Properties predicted by machine learning (not first-principles results)

We ran ML-r²SCAN on the (110) surface of LuBi2O4I in P4/mmm and found that its ionization potential is 5.78 eV.
We ran ML-r2SCAN+rVV10 with HSE06 band edges on a P6$_{3}$/mmc Ti$_{2}$AlN(0001)/P6$_{3}$mc ZnO(10$\bar{1}$0) Schottky contact (remark: this method failed a lab check) and found that its electron barrier is -0.12 eV.
We ran an ML model of the study of adsorption in HSE06 (starting from r2SCAN's structures) on the (11-1) surface of Fe4Pb in P2/m and found that its adsorption energy of H2O by HSE06 is -0.38 eV.
When non-crystalline (B$_{2}$O$_{3}$)$_{0.294}$(TiO$_{2}$)$_{0.529}$(La$_{2}$O$_{3}$)$_{0.176}$ is calculated with ML-r2SCAN+rVV10 (remark: a learned potential made the glass), the density is 4.14 g/cm³.
We ran ML-HSE on Sc-site Zr in Sc$_{4}$SeS$_{5}$ in C2/m (remark: further charges may be stable) and found that its transition level above valence band (+1/0) is 0.92 eV.
When AlCr$_{3}$Fe$_{3}$Si$_{4}$W$_{6}$ in R3 is calculated with ML-r²SCAN, the formation energy is -0.10 eV/atom.
We ran ML-r²SCAN on an IrAl/a-HfO$_{2}$ gate stack (remark: a learned potential made the glass) and found that its unrelaxed work of separation is 2.65 J/m².
When I$\bar{4}$ Ni$_{3}$P(100) covered by I4/mcm W$_{5}$Si$_{3}$(100), fit 2 is calculated with ML-r2SCAN+rVV10 (remark: this method failed a lab check), the work of separation is 3.73 J/m².
When the (101) surface of CaBr2 in P42/mnm (from the bulk band edges) is calculated with ML-r2SCAN+rVV10, the ionization potential is 7.35 eV.
We ran ML-r2SCAN+rVV10 with HSE06 band edges on a Fm$\bar{3}$m TiN(100)/Pmc2$_{1}$ AlInN$_{2}$(100) [wurtzite (11-20)] Schottky contact (remark: this method failed a lab check) and found that its electron barrier is 0.41 eV.
We ran ML-r²SCAN on amorphous Si88Cd12 oxynitride with 14% N (remark: a learned potential made the glass) and found that its formation energy is -2.51 eV/atom.
We ran ML-GW (G0W0 from r2SCAN) on Zn$_{4}$SSe$_{3}$ in R3m and found that its predicted band gap is 2.84 eV.
When Te on Se's site in Ag2HgSiTe3Se in P21/m (in the growth that favours it most) is calculated with ML-r2SCAN+rVV10 with HSE06 band edges (remark: further charges may be stable), the formation energy with Fermi level in mid gap is -0.08 eV.
We ran ML-r2SCAN with HSE06 band edges on O-site F in Ta$_{2}$Sr$_{4}$O$_{9}$ in P6$_{3}$/m (at the chemical potential limit most favorable to the defect) (remark: further charges may be stable) and found that its formation energy with Fermi level in mid gap is -0.25 eV.
When Se-site Sb in Ca$_{11}$As$_{4}$Se$_{5}$ in P$\bar{1}$ is calculated with an ML model of the study of a defect (r2SCAN+rVV10, against HSE06's band edges) (remark: further charges may be stable), the defect's formation energy in mid-gap, under the growth that favours it is 0.45 eV.
We ran ML-r2SCANh on Mn2SiO5 in C2/c (remark: without LO-TO splitting) and found that its highest zone-center phonon is 994 cm-1.
We ran ML-HSE on the (11$\bar{2}$2) surface of KCdZn$_{2}$B$_{2}$O$_{6}$F in P$\bar{3}$1c (from the bulk band edges) and found that its ionization potential is 7.18 eV.
When Co$_{2}$Bi$_{6}$Te$_{12}$RhAu$_{5}$ in C2/m is calculated with ML-r2SCAN+rVV10, the plasma frequency is 1.90 eV.
We ran ML-r2SCAN+rVV10 with HSE06 band edges on Cmcm TiSi2(021) on I-42d AgGaSe2(101), fit 3 (remark: this method failed a lab check) and found that its electron barrier is 0.24 eV.
We ran ML-r²SCAN on HoRh2Ge2 in Ima2, no. 46 and found that its plasma frequency is 3.19 eV.
When the (10$\bar{1}$1) surface of Te$_{3}$O in P$\bar{3}$ is calculated with ML-r²SCAN, the work function is 4.82 eV.
When Pnma Sr$_{3}$GeO(010) on a P6$_{3}$/mmc WSe$_{2}$(0001) substrate is calculated with ML-r2SCAN+rVV10 with HSE06 band edges, the valence offset (film less substrate) is 1.23 eV.
We ran ML-HSE on Na2ScYSe4 in P2/m, no. 10 and found that its predicted band gap is 2.31 eV.
We ran ML-r2SCAN+rVV10 on non-crystalline (ZnO)$_{0.47}$(SnO$_{2}$)$_{0.43}$(SiO$_{2}$)$_{0.1}$ (remark: a learned potential made the glass) and found that its formation energy is -1.83 eV/atom.